Within ML-r²SCAN + spin-orbit coupling, orthorhombic Cu3 Se2 Ta1 Te2 (Cmm2) is found to have a valence spin splitting coefficient α of 0.241 eV Å. Within ML-r²SCAN + spin-orbit coupling, triclinic C<sub>24</sub>H<sub>28</sub>Ga<sub>2</sub>O<sub>6</sub> (P-1) is found to have a valence spin splitting coefficient α of 0.000 eV Å. monoclinic C<sub>16</sub>H<sub>8</sub>I<sub>2</sub>F<sub>2</sub>O<sub>2</sub> (P2<sub>1</sub>/c) was studied in ML-r²SCAN + spin-orbit coupling, where its valence spin splitting coefficient α equals 0.000 eV Å. Within ML-r²SCAN + spin-orbit coupling, monoclinic Ge1 Si1 Te3 (P2<sub>1</sub>/c) is found to have a valence spin splitting coefficient α of 0.000 eV Å. Within ML-r²SCAN + spin-orbit coupling, triclinic C<sub>14</sub>H<sub>15</sub>BO (P-1) is found to have a valence spin splitting coefficient α of 0.000 eV Å. Th(PO4)Br (C2/m) was studied in ML-r²SCAN + spin-orbit coupling, where its valence spin splitting coefficient α equals 0.000 eV Å. Within ML-r²SCAN + spin-orbit coupling, orthorhombic Li1 Na1 S3 (Cmce) is found to have a valence spin splitting coefficient α of 0.000 eV Å. Within ML-r²SCAN + spin-orbit coupling, P2H6N10 (P-1) is found to have a valence spin splitting coefficient α of 0.000 eV Å. Within ML-r²SCAN + spin-orbit coupling, trigonal Cl6 Rb1 Ta1 (P-31m) is found to have a valence spin splitting coefficient α of 0.000 eV Å. Fe7O7(OH)5 (Cm) was studied in ML-r²SCAN + spin-orbit coupling, where its valence spin splitting coefficient α equals 0.026 eV Å. KTlCaI6 (P-31c) was studied in ML-r²SCAN + spin-orbit coupling, where its valence spin splitting coefficient α equals 0.000 eV Å. Within ML-r²SCAN + spin-orbit coupling, monoclinic Au2 Ba3 In4 Sc2 Se13 (P2<sub>1</sub>/m) is found to have a valence spin splitting coefficient α of 0.000 eV Å.